Estimates, from a fitted model

ML-estimated bandgap [electronvolts]:
Li2Ge2S5: 3.28
CaCd5Sb4: 0.23
NaCd4In3Ga2S12: 2.78
Cs2Mn3(P2S7)2: 2.76
Y2SO6: 6.92
AgBe2InS4: 2.94
Na2Si2Hg3Te8: 1.29
SeSb0.3Bi0.7I: 1.35
Na2CuPS3: 2.52
Rb2CdC4N4: 6.97
Mg0.81Ca0.19S: 4.57
triclinic KNdO8Se2 [P-1]: 4.75
orthorhombic Ba1.9Sr0.1YCa3O6.85 [Pmmm]: 5.21
NaCe(AsSe3)2: 1.33
InFeGaSe4: 1.63
Zn3PN: 1.11
RbInBi4Te6Se2: 0.34
BaBiI3Cl2: 2.34
Rb3InSe3: 2.63
VAgAs2S6: 1.17
RbZn(BO2)3: 5.32
KYO2: 6.05
Li2InLaSe4: 2.21
CrBr2.9I0.1: 1.51